* KRb3Li2CdBr8 (space group Fmmm): ML-r2SCAN+rVV10 shifted to the HSE06 gap efficiency of an ideal solar cell 0.5 μm thick by direct absorption 0 %
* Rb8HBr4F3 (space group R-3m): ML-r2SCAN+rVV10 shifted to the HSE06 gap efficiency of an ideal solar cell 0.5 μm thick by direct absorption 0 %
* NbCBr2 (space group C2): ML-r2SCAN+rVV10 shifted to the HSE06 gap efficiency of an ideal solar cell 0.5 μm thick by direct absorption 22 %
* Nb2PtO6 (space group P42/mnm): ML-r2SCAN shifted to the HSE06 gap efficiency of an ideal solar cell 0.5 μm thick by direct absorption 20 %
* MnRh2S4 (space group Pnma): ML-r2SCAN shifted to the HSE06 gap efficiency of an ideal solar cell 0.5 μm thick by direct absorption 25 %
* Ba2LaCu2GaO7 (space group Ima2): ML-r2SCAN shifted to the HSE06 gap efficiency of an ideal solar cell 0.5 μm thick by direct absorption 3 %
* Sr3Si6P8 (space group Pca21): ML-r2SCAN shifted to the HSE06 gap efficiency of an ideal solar cell 0.5 μm thick by direct absorption 15 %
* Na6CI8 (space group Fm-3m): ML-r2SCAN+rVV10 shifted to the HSE06 gap efficiency of an ideal solar cell 0.5 μm thick by direct absorption 0 %
* C2H9Ag2N2S3Sb (space group Pc): ML-r2SCAN+rVV10 shifted to the HSE06 gap efficiency of an ideal solar cell 0.5 μm thick by direct absorption 3 %
* Rb5Co2I4Br5 (space group P42/m): ML-r2SCAN+U shifted to the HSE06 gap efficiency of an ideal solar cell 0.5 μm thick by direct absorption 0 %
* Ca6Mg3GeBi3Sb2 (space group P2/c): ML-r2SCAN+rVV10 shifted to the HSE06 gap efficiency of an ideal solar cell 0.5 μm thick by direct absorption 13 %
* C10H8Cl4N2Pt (space group Pc): ML-r2SCAN+rVV10 shifted to the HSE06 gap efficiency of an ideal solar cell 0.5 μm thick by direct absorption 1 %
* LiLu3SnS7 (space group P63): ML-r2SCAN shifted to the HSE06 gap efficiency of an ideal solar cell 0.5 μm thick by direct absorption 5 %
* FrPaTe2Au4S6 (space group P21): ML-r2SCAN+rVV10 shifted to the HSE06 gap efficiency of an ideal solar cell 0.5 μm thick by direct absorption 18 %
* LaMg2VN4 (space group Pmn21): ML-r2SCAN shifted to the HSE06 gap efficiency of an ideal solar cell 0.5 μm thick by direct absorption 1 %
* Ba7HfN6 (space group Ibam): ML-r2SCAN shifted to the HSE06 gap efficiency of an ideal solar cell 0.5 μm thick by direct absorption 20 %
* ZnHgSe2 (space group P-42m): ML-r2SCAN shifted to the HSE06 gap efficiency of an ideal solar cell 0.5 μm thick by direct absorption 29 %
* Na3YI2Br4 (space group P21/c): ML-r2SCAN shifted to the HSE06 gap efficiency of an ideal solar cell 0.5 μm thick by direct absorption 0 %
* PCaReCl6 (space group C2): ML-r2SCAN+U+rVV10 shifted to the HSE06 gap efficiency of an ideal solar cell 0.5 μm thick by direct absorption 15 %
* Sr2HgSb2 (space group Cmc21): ML-r2SCAN+rVV10 shifted to the HSE06 gap efficiency of an ideal solar cell 0.5 μm thick by direct absorption 18 %
* Cs2ZnTiSe4 (space group Fddd): ML-r2SCAN+rVV10 shifted to the HSE06 gap efficiency of an ideal solar cell 0.5 μm thick by direct absorption 3 %
* La3AgSiTe7 (space group P63): ML-r2SCAN shifted to the HSE06 gap efficiency of an ideal solar cell 0.5 μm thick by direct absorption 18 %
* MgGaCrO4 (space group P4122): ML-r2SCAN+U shifted to the HSE06 gap efficiency of an ideal solar cell 0.5 μm thick by direct absorption 0 %
* C12H20N2O2 (space group C2/c): ML-r2SCAN+rVV10 shifted to the HSE06 gap efficiency of an ideal solar cell 0.5 μm thick by direct absorption 0 %